Properties predicted by machine learning for real and hypothetical materials

Within ML-r²SCAN, CaCoAlO4 (space group Pnma) (remark: without LO-TO splitting) is found to have a top optical phonon of 763 cm⁻¹.
Within ML-r²SCAN, Pd3AuNb2Te12 (space group P-3m1, no. 164) (remark: without LO-TO splitting) is found to have a top optical phonon of 216 cm⁻¹.
Within ML-PBE0, LuRa3Hf3F21 (space group P4212, no. 90) (remark: without LO-TO splitting) is found to have a top optical phonon of 595 cm⁻¹.
RaMg2S4 (space group C2, no. 5) was studied in ML-r²SCAN (remark: without LO-TO splitting), where its top optical phonon equals 455 cm⁻¹.
Within ML-r2SCAN+rVV10, BiPo2 (space group P4/nmm, no. 129) (remark: without LO-TO splitting) is found to have a top optical phonon of 125 cm⁻¹.
Within ML-r²SCAN, LuPO4 (space group I41/amd, no. 141) (remark: without LO-TO splitting) is found to have a top optical phonon of 1073 cm⁻¹.
Ni2Si5O12 (space group P212121) was studied in ML-r²SCAN (remark: without LO-TO splitting), where its top optical phonon equals 1218 cm⁻¹.
Ra2Ca7Nb7Sb9O49 (space group P-1, no. 2) was studied in ML-r2SCAN+U (remark: without LO-TO splitting), where its top optical phonon equals 851 cm⁻¹.
Within ML-r2SCAN+rVV10, IrW2Se2S4 (space group C2/m) (remark: without LO-TO splitting) is found to have a top optical phonon of 403 cm⁻¹.
Within ML-r2SCAN+rVV10, Sr2BiI (space group Fd-3m, no. 227) (remark: without LO-TO splitting) is found to have a top optical phonon of 139 cm⁻¹.
Fe3Ta2O8 (space group I41/a) was studied in ML-r2SCAN+U (remark: without LO-TO splitting), where its top optical phonon equals 826 cm⁻¹.
Mg2Si2As3P (space group C2, no. 5) was studied in ML-r²SCAN (remark: without LO-TO splitting), where its top optical phonon equals 440 cm⁻¹.
Within ML-r²SCAN, Re6Ir3C4 (space group P-31m, no. 162) (remark: without LO-TO splitting) is found to have a top optical phonon of 624 cm⁻¹.
Within ML-r2SCAN+U, Gd2Co(TcO4)2(MoO3)2 (space group P-1) (remark: without LO-TO splitting) is found to have a top optical phonon of 874 cm⁻¹.
Within ML-r2SCAN+rVV10, CuV2F12 (space group P-1) (remark: without LO-TO splitting) is found to have a top optical phonon of 778 cm⁻¹.
AgGeF5 (space group C2/c) was studied in ML-r²SCAN (remark: without LO-TO splitting), where its top optical phonon equals 662 cm⁻¹.
Within ML-r²SCAN, C12H12NaO12Tb (space group C2221, no. 20) (remark: without LO-TO splitting) is found to have a top optical phonon of 3550 cm⁻¹.
Within ML-r2SCAN+rVV10, CuGe4ONH7Cl (space group C2/m) (remark: without LO-TO splitting) is found to have a top optical phonon of 3370 cm⁻¹.
PmCuOSe (space group P4/nmm) was studied in ML-r²SCAN (remark: without LO-TO splitting), where its top optical phonon equals 492 cm⁻¹.
Ca2MgN2 (space group P3m1, no. 156) was studied in ML-r²SCAN (remark: without LO-TO splitting), where its top optical phonon equals 531 cm⁻¹.
Sr3Tb2UP6 (space group C2/m, no. 12) was studied in ML-r2SCAN+rVV10 (remark: without LO-TO splitting), where its top optical phonon equals 307 cm⁻¹.
Within ML-r2SCANh, Mg7Ti15Mo4PtO51 (space group R-3m, no. 166) (remark: without LO-TO splitting) is found to have a top optical phonon of 891 cm⁻¹.
Within ML-HSE06, KBrO4 (space group I41/a, no. 88) (remark: without LO-TO splitting) is found to have a top optical phonon of 938 cm⁻¹.
CsYMo2O8 (space group C2/c) was studied in ML-HSE06 (remark: without LO-TO splitting), where its top optical phonon equals 961 cm⁻¹.